A fitted model's guesses for real and hypothetical materials (not first-principles results).

When Hf$_{4}$Ge$_{3}$Si in Pmm2, No. 25 is calculated with ML-r2SCAN meta-GGA, the stiffness matrix element C$_{44}$ is 87 GPa.